Estimated by a model fitted to DFT

- cubic CsPbBr₃(100) covered by Au(100): ML-r²SCAN+rVV10 (remark: this method failed a lab check: work of separation) ideal work of separation (W_sep) 0.7 J m⁻²